| Crystal | Space group | Theory | Predicted band gap [eV] |
|---|---|---|---|
| Ba2F13Fr2GeZn | P1 | ML-hybrid DFT (HSE06) | 1.97 |
| H4K2Pt | P42/mnm | ML-hybrid DFT (HSE06) | 4.50 |
| Y16C7PS8 | P-1 | ML-hybrid DFT (HSE06) | 0.00 |
| Sr3CaSe4 | Cmmm | ML-hybrid DFT (HSE06) | 3.07 |